NiAl(110) coating on zircon-structured YVO4(110)
functional: ML-r2SCAN+rVV10 with HSE06 band edges
n-type barrier height: 0.31 eV

Nb(110) coating on β-YF3-structured YF3(001)
functional: ML-r2SCAN+rVV10 with HSE06 band edges
n-type barrier height: 3.41 eV

Cu(001) coating on monazite-structured LaPO4(001)
functional: ML-r2SCAN+rVV10 with HSE06 band edges
n-type barrier height: 3.05 eV

Zn(0001) on In2O3(110) (bixbyite structure)
functional: ML-r2SCAN+rVV10 with HSE06 band edges
n-type barrier height: -0.18 eV

Ir(001) coating on matlockite-structured LaOBr(001)
functional: ML-r2SCAN+rVV10 with HSE06 band edges
n-type barrier height: 1.93 eV

CuAu(101) coating on BN(110) (zinc blende type)
functional: ML-r2SCAN+rVV10 with HSE06 band edges
n-type barrier height: 2.66 eV

Nb(110) on Li3PO4(110) (lithiophosphate structure)
functional: ML-r2SCAN+rVV10 with HSE06 band edges
n-type barrier height: 3.61 eV

V(110) coating on Si-terminated X1 oxyorthosilicate-structured La2SiO5(010)
functional: ML-r2SCAN+rVV10 with HSE06 band edges
n-type barrier height: 1.66 eV